Surrogate-model predictions

| crystal | functional | remark | work of separation [J/m²] |
|---|---|---|---|
| PtSi (100) on top of KAuO2 (001) | ML-predicted r2SCAN+rVV10 | this method failed a lab check: work of separation | 0.47 |